Estimates for ideal, clean interfaces

| Crystal | Theory | Ideal work of separation (W<sub>sep</sub>) [J/m2] |
|---|---|---|
| cubic BaMoO<sub>3</sub>(111)/hexagonal Tc(0001) | surrogate r2SCAN+rVV10 | 3.28 |